Surrogate-model predictions

When Ca2V2O7(001) on NaHF2(01-12) is calculated with ML-r2SCAN+rVV10, the separation work is 0.65 J m-2.